Neural-network predictions for real and hypothetical materials:

Calculations on a-Ti<sub>0.57</sub>Zr<sub>0.28</sub>Ca<sub>0.12</sub>Y<sub>0.03</sub>O<sub>x</sub>N<sub>y</sub> (N/(N+O) = 0.55) with ML-r2SCAN (remark: a learned potential made the glass) yield an ε(0) of 30.2.

Calculations on amorphous Sn51Ga40Hf9 oxide with ML-r2SCAN (remark: a learned potential made the glass) yield an ε(0) of 14.0.

With ML-r2SCAN, we obtain for a-Zn<sub>0.58</sub>Al<sub>0.42</sub>O<sub>1.21</sub> (remark: a learned potential made the glass) an ε(0) of 10.4.

Calculations on a-As<sub>33</sub>Se<sub>50</sub>Zr<sub>17</sub> with ML-r2SCAN (remark: a learned potential made the glass) yield an ε(0) of 15.1.

With ML-r2SCAN, we obtain for a-Ge<sub>35</sub>Sb<sub>4</sub>Se<sub>61</sub> (remark: a learned potential made the glass) an ε(0) of 12.5.

Calculations on a-Ge<sub>24</sub>S<sub>5</sub>Se<sub>62</sub>Te<sub>9</sub> with ML-r2SCAN (remark: a learned potential made the glass) yield an ε(0) of 8.7.

Calculations on amorphous S73Ge18Al9 oxide with ML-r2SCAN (remark: a learned potential made the glass) yield an ε(0) of 5.69.

Calculations on a-Ti<sub>0.73</sub>Hf<sub>0.2</sub>Zr<sub>0.07</sub>O<sub>2</sub> with ML-r2SCAN (remark: a learned potential made the glass) yield an ε(0) of 27.7.